Estimates for ideal, clean interfaces

hexagonal Ta$_2$AlC(0001)/trigonal TiTe$_2$(0001) interface / ML-predicted r2SCAN+rVV10 / W$_{sep}$: 1.91 J/m2
β-Ta$_2$N(0001)/trigonal CaMg$_2$Sb$_2$(0001) interface / ML-predicted r2SCAN+rVV10 (remark: this method failed a lab check: work of separation) / W$_{sep}$: 1.99 J/m2
trigonal Hf$_2$N$_2$S(0001)/trigonal SrMg$_2$Bi$_2$(0001) interface / ML-predicted r2SCAN+rVV10 / W$_{sep}$: 0.83 J/m2
Pm-3m YbPd(110) on P63mc CdBr2(0001) [4H polytype] / ML-predicted r2SCAN+rVV10 (remark: this method failed a lab check: work of separation) / W$_{sep}$: 0.64 J/m2
orthorhombic Ag$_3$Sn(100)/rhombohedral LiRhO$_2$(10$\bar{1}$4) interface / ML-predicted r2SCAN+rVV10 (remark: this method failed a lab check: work of separation) / W$_{sep}$: 1.43 J/m2
cubic Ir(111)/rhombohedral KLaS$_2$(10$\bar{1}$4) interface / ML-predicted r2SCAN+rVV10 (remark: this method failed a lab check: work of separation) / W$_{sep}$: 1.45 J/m2
orthorhombic ScGe(010)/monoclinic HfTe$_3$(001) interface / ML-predicted r2SCAN+rVV10 / W$_{sep}$: 1.31 J/m2
Pm-3m ZrIr3(100) on Im-3m Fe(110) / ML-predicted r2SCAN+rVV10 / W$_{sep}$: 5.05 J/m2
Ir(111) on RuB2(210) (ruthenium diboride structure) / ML-predicted r2SCAN+rVV10 (remark: this method has passed no lab check, and failed one on pairs that react) / W$_{sep}$: 4.1 J/m2
I4/mmm VNi3(001) on Pnma SrNbO3(101) / ML-predicted r2SCAN+rVV10 / W$_{sep}$: 3.07 J/m2
C2/m In2Ge2O7(010) on Fm-3m Na2Te(111) / ML-predicted r2SCAN+rVV10 / W$_{sep}$: 1.25 J/m2
hexagonal AuSn(10$\bar{1}$0)/trigonal CaMg$_2$As$_2$(10$\bar{1}$1) interface / ML-predicted r2SCAN+rVV10 (remark: this method failed a lab check: work of separation) / W$_{sep}$: 0.86 J/m2
F-43m VFeSb(110) on P63/mmc AgCoO2(10-10) / ML-predicted r2SCAN+rVV10 / W$_{sep}$: 1.87 J/m2
NiAl(110)/MgO(110) interface / ML-predicted r2SCAN+rVV10 (remark: this method failed a lab check: a work of adhesion's change between two substrates) / W$_{sep}$: 1.98 J/m2
fcc Cu(100)/rhombohedral NaNO$_3$(10$\bar{1}$4) interface / ML-predicted r2SCAN+rVV10 (remark: this method failed a lab check: work of separation) / W$_{sep}$: 0.56 J/m2
Fm-3m ZrN(100) on C2 Ni5Ge3(100) / ML-predicted r2SCAN+rVV10 / W$_{sep}$: 3.14 J/m2